Surrogate-model predictions

1. InNbO₄(010) covered by TaB(010): estimated r2SCAN+rVV10 (remark: this method failed a lab check: work of separation) work of separation 3.29 J/m²
2. InAs(100) covered by Sn(100): estimated r2SCAN+rVV10 (remark: this method failed a lab check: work of separation) work of separation 0.86 J/m²
3. Zn₂PN₃(100) covered by BaSiN₂(010): estimated r2SCAN+rVV10 work of separation 0.6 J/m²
4. V(110)–VB(101) interface: estimated r2SCAN+rVV10 (remark: this method has passed no lab check, and failed one on pairs that react) work of separation 5.33 J/m²
5. cubic NbN(100) covered by Pb(111): estimated r2SCAN+rVV10 work of separation 1.07 J/m²
6. I4/mcm Mo5Si3(100) on Pnma SrGd2O4(001): estimated r2SCAN+rVV10 (remark: this method failed a lab check: work of separation) work of separation 1.46 J/m²
7. P-3m1 Ta2C(0001) on Cmcm ScGe2(010): estimated r2SCAN+rVV10 work of separation 4.71 J/m²
8. GaAs(110) covered by Hf₅Ge₃(10-10): estimated r2SCAN+rVV10 (remark: this method failed a lab check: work of separation) work of separation 2.41 J/m²
9. Yb(111) covered by SrPd₂(100): estimated r2SCAN+rVV10 work of separation 2.38 J/m²
10. P-6m2 NbN(10-10) on Fm-3m ThN(111): estimated r2SCAN+rVV10 work of separation 3.39 J/m²
11. K(100) covered by TiSi(001): estimated r2SCAN+rVV10 work of separation 0.81 J/m²
12. hexagonal Si₃N₄(10-10) covered by KErTe₂(0001): estimated r2SCAN+rVV10 work of separation 0.88 J/m²